# Values estimated by a neural network (not calculations)

Compound	Space group	System	Functional	Result
Ta	Im$\bar{3}$m, #229	isolated Sc solute atom	ML-r²SCAN	E$_{sol}$ relative to the pure solute element 0.85 eV
Hf$_2$CH	R$\bar{3}$m, #166	(10$\bar{1}$4) surface	ML-GGA-PBEsol	work function φ 3.58 eV
Cs$_2$Ba$_3$Cu$_2$Sb$_2$S$_{10}$	C2/m, #12	(110) surface	ML-r2SCAN+rVV10	specific surface energy 0.41 J m-2
orthorhombic LaGaO$_3$(001)/tetragonal Ba$_2$ZrO$_4$(001) interface	-	-	ML-r2SCAN+rVV10 with HSE06 band edges	valence band discontinuity ΔE$_v$ (positive if higher in LaGaO$_3$) -0.86 eV